Estimated by a model fitted to DFT

With estimated r2SCAN+rVV10, we obtain for fcc Al(110) with an orthorhombic ZrPtGe(001) overlayer a work per unit area to separate the interface into two free surfaces of 3.31 J/m². With estimated r2SCAN+rVV10, we obtain for Pm-3m TmMg(110) on Pm-3m TmTl(110) a work per unit area to separate the interface into two free surfaces of 2.3 J/m². With estimated r2SCAN+rVV10, we obtain for orthorhombic PbBr2(100) with a cubic GaSb(110) overlayer a work per unit area to separate the interface into two free surfaces of 0.31 J/m². Calculations on C2/m GaTe(20-1) on Fm-3m KF(100) with estimated r2SCAN+rVV10 yield a work per unit area to separate the interface into two free surfaces of 0.17 J/m². Calculations on fcc Ag(110) with a cubic ZrRh3(100) overlayer with estimated r2SCAN+rVV10 yield a work per unit area to separate the interface into two free surfaces of 3.06 J/m². With estimated r2SCAN+rVV10, we obtain for tetragonal ZrSiSe(001) with a C15 LuIr2(100) overlayer a work per unit area to separate the interface into two free surfaces of 1.64 J/m². With estimated r2SCAN+rVV10, we obtain for Pm-3m PrCd(110) on P4/mbm Ta3B2(100) a work per unit area to separate the interface into two free surfaces of 2.95 J/m². With estimated r2SCAN+rVV10, we obtain for Cmce Ga(100) on P6222 TaGe2(0001) a work per unit area to separate the interface into two free surfaces of 1.91 J/m².